Q: What does ML-DFT (r2SCAN) give for Y3Sc10Al8Sb3Pd3 in Pnma?
A: The ρ0λ product is 45 ×10⁻¹⁶ Ω m².

Q: What does ML-r²SCAN shifted to the HSE06 gap give for Sr2LiAc2H2IO8 in P-1?
A: The threshold energy for direct absorption of 1 per micrometer is 5.2 eV.

Task: estimate the ML-r²SCAN+rVV10 result for the yttrium calcium zinc nitride YCa2ZnN in P4/mmm.
Answer: net magnetization 0.00 μ_B/atom

Task: estimate the ML-r²SCAN+rVV10 result for C3H10Mo2N2Se2 in Cmc2_1.
Answer: F_vib including zero-point energy at 298 K 178 meV/atom